Surrogate-model predictions for real and hypothetical materials:

compound; symmetry; case; theory; energy to exchange two nearby atoms [eV]
SnTiO₄; I4₁/a; Sn and Ti on each other's sites, charge: 0; ML-DFT-r2SCAN; 0.4
Ta₃N₂; Pmn2₁; N and Ta on each other's sites, charge: 0; ML-DFT-r2SCAN; 11.0
TiAl3; R-3m; Al and Ti on each other's sites, charge: 0; ML-DFT-r2SCAN; 1.6
CuSbAs₂; I-42d; As and Sb on each other's sites, charge: 0; ML-r2SCAN+rVV10; 0.2
Sc4SnCBi; Cmcm; C and Bi on each other's sites, charge: 0; ML-DFT-r2SCAN; 4.0
Cu3Ba; Cmcm; Cu and Ba on each other's sites, charge: 0; ML-DFT-r2SCAN; 3.1
SrRuO₃; P6₃/mmc; Sr and Ru on each other's sites, charge: 0; ML-DFT-r2SCAN; 5.2
Zn₂N; I4/mmm; N and Zn on each other's sites, charge: 0; ML-r2SCAN+rVV10; 4.0